Machine-learning estimates, not calculations

Crystal & Method & Interfacial work of separation [J/m2] \\
\hline
cubic LaPt$_2$(100) grown on hexagonal tungsten mononitride (10$\bar{1}$2) & ML-r2SCAN+rVV10 & 4.25 \\
hexagonal cadmium(0001) grown on kagome CoSn(0001) & ML-r2SCAN+rVV10 & 2.08 \\
rock-salt potassium iodide (110) grown on orthorhombic lead zirconate (100) & ML-r2SCAN+rVV10 & 0.39 \\
tetragonal PaAs$_2$(001) grown on CsCl-type NdCd(111) & ML-r2SCAN+rVV10 & 1.84 \\